Output of a DFT surrogate for possibly hypothetical materials.

When monoclinic Ca₂Mn₆WO₁₂ in #15 is calculated with ML-r2SCAN meta-GGA, the shear modulus is 52 GPa. When orthorhombic ZrSnS₃(0 0 1) surface in #62 (from the bulk band edges) is calculated with ML-r2SCAN+rVV10, the E_vac − E_VBM is 5.65 eV. When P63mc ZnO(0001)A on P-3m1 SnSe2(0001) is calculated with ML-r2SCAN+rVV10 (remark: this method failed a lab check), the work of separation (WoS) is 0.89 J/m2. We ran ML-HSE06 hybrid DFT on AcI3 in Cmcm and found that its electronic dielectric constant is 4.59.